These calculated values have been blurred a little, so none is exact.

The approximate DFT (r2SCAN) result for the highest solute-jump saddle-point energy E_sp of vacancy-mediated F diffusion on the O sublattice in bixbyite In2O3 (Ia-3, no. 206, charge state +3) (remark: The guest and the vacancy have formal charges of one sign, so they may repel, and be kept together only by the definition) is 0.87 eV.
For the highest solute-jump saddle-point energy E_sp of In migration by the vacancy mechanism in HfO2 (P21/c, monoclinic, on Hf's site, paired with a vacancy of Hf, charge -5) (remark: The guest and the vacancy have formal charges of one sign, so they may repel, and be kept together only by the definition), approximate DFT (r2SCAN) yields 0.86 eV.
In the approximate hybrid DFT (HSE06) description of F migration by the vacancy mechanism in GeO2 (P42/mnm, rutile, on O's site, paired with a vacancy of O, charge +1), the highest solute-jump saddle-point energy E_sp is 3.8 eV.
The approximate DFT (r2SCAN) result for the highest solute-jump saddle-point energy E_sp of vacancy-mediated Mo diffusion on the Cu sublattice in fcc Cu (Fm-3m, no. 225) is 0.61 eV.
Approximate DFT (r2SCAN) highest solute-jump saddle-point energy E_sp for vacancy-mediated Te diffusion on the As sublattice in zinc-blende AlAs (F-43m, no. 216, charge state 0): about 1.93 eV.
For a system consisting of vacancy-mediated Ta diffusion on the Sn sublattice in rutile SnO2 (P42/mnm, no. 136, charge state -3), the approximate hybrid DFT (HSE06) highest solute-jump saddle-point energy E_sp is 3.08 eV.
Evaluating the highest solute-jump saddle-point energy E_sp for C migration by the vacancy mechanism in ZrO2 (P21/c, monoclinic, on O's site, paired with a vacancy of O, charge 0) with approximate DFT (r2SCAN) gives about 2.24 eV.
Approximate DFT (r2SCAN) puts the highest solute-jump saddle-point energy E_sp for Cl migration by the vacancy mechanism in Y3Al5O12 (Ia-3d, garnet, on O's site, paired with a vacancy of O, charge +1) (remark: At the highest saddle the closed shell isn't the lowest electronic state) at about 2.2 eV.
Here the highest solute-jump saddle-point energy E_sp for S migration by the vacancy mechanism in Y3Al5O12 (Ia-3d, garnet, on O's site, paired with a vacancy of O, charge +2) is given by approximate DFT (r2SCAN) as about 1.0 eV.
For a system consisting of Ga migration by the vacancy mechanism in AlN (P63mc, wurtzite, on Al's site, paired with a vacancy of Al, charge -3), the approximate DFT (r2SCAN) highest solute-jump saddle-point energy E_sp is 2.31 eV.
Going by approximate hybrid DFT (HSE06), the highest solute-jump saddle-point energy E_sp for vacancy-mediated N diffusion on the S sublattice in bulk 2H-WS2 (P63/mmc, no. 194, charge state -1) should be 2.75 eV.
The highest solute-jump saddle-point energy E_sp for S migration by the vacancy mechanism in Si (Fd-3m, diamond-cubic, on Si's site, paired with a vacancy of Si, charge +1, unpaired electrons: 1) (remark: The lowest form's or the saddle's largest moves, in the smaller cell and then in HSE06, add up to over 0.8 Å, so HSE06's value is less sure), according to approximate DFT (r2SCAN), is about 1.66 eV.
System: vacancy-mediated Zn diffusion on the Cu sublattice in fcc Cu (Fm-3m, no. 225); functional: approximate DFT (r2SCAN); highest solute-jump saddle-point energy E_sp: 0.6 eV.
If you need the highest solute-jump saddle-point energy E_sp for vacancy-mediated S diffusion on the Si sublattice in 4H-SiC (P63mc, no. 186, charge state -2), approximate hybrid DFT (HSE06) gives about 3.9 eV.
The value we adopt for the approximate hybrid DFT (HSE06) highest solute-jump saddle-point energy E_sp of vacancy-mediated S diffusion on the O sublattice in β-Ga2O3 (C2/m, no. 12, charge state 0) is 3.1 eV.
In the approximate DFT (r2SCAN) description of N migration by the vacancy mechanism in La2O3 (P-3m1, hexagonal, on O's site, paired with a vacancy of O, charge +1), the highest solute-jump saddle-point energy E_sp is about 0.2 eV.
